{"compound": "ordered CsBa0.25Sr1.75ClO6", "space_group": "R3m", "method": "ML-r2SCAN shifted to the HSE06 gap", "birefringence value (Δn) at λ = 589 nm": 0.0091}
{"compound": "AlY2P", "space_group": "Fm-3m", "method": "ML-DFT (r2SCAN)", "αs (opaque sample) [%]": 52.2}
{"compound": "Se12H11FO4Ba", "space_group": "Pmma", "method": "ML-r2SCAN+rVV10", "DOS effective mass m*_DOS (holes) [m_e]": 3.18}
{"compound": "Lu4Y3NdO12", "space_group": "Pm", "method": "ML-DFT (r2SCAN)", "max. thickness-shear k² [%]": 0.3}
{"compound": "Ti6FeSb3Mo2", "space_group": "P4/mmm", "method": "ML-DFT (r2SCAN)", "lateral contraction ratio ν": 0.306}
{"compound": "Ga4PdSi5", "space_group": "Pmmm", "method": "ML-DFT (r2SCAN)", "K/G": 2.09}
{"compound": "Co2HoGe2", "space_group": "I4/mmm", "method": "ML-DFT (r2SCAN)", "remark": "4f moments left out", "lowest energy among non-FM spin configurations, referenced to FM [meV per magnetic atom]": -18}
{"compound": "Hf2PtTi", "space_group": "P4/mmm", "method": "ML-DFT (r2SCAN)", "minimum unscreened plasma energy over polarizations [eV]": 3.17}
{"compound": "Rh3RuCo10Al2Hf12", "space_group": "Cm", "method": "ML-DFT (r2SCAN)", "ε″ (interband, 3 eV)": 18.3}
{"compound": "ordered ScSe0.5S0.5", "space_group": "P63/mmc", "method": "ML-DFT (r2SCAN)", "ε″ (interband, 2 eV)": 7.6}
{"compound": "Al2Se2O", "space_group": "C2/m", "system": "at 300 K", "method": "ML-r2SCAN+rVV10", "median heat-carrier speed [km s⁻¹]": 2.87}
{"compound": "La4B4IrPt7", "space_group": "P4/mmm", "method": "ML-DFT (r2SCAN)", "shear wave velocity [km s⁻¹]": 1.91}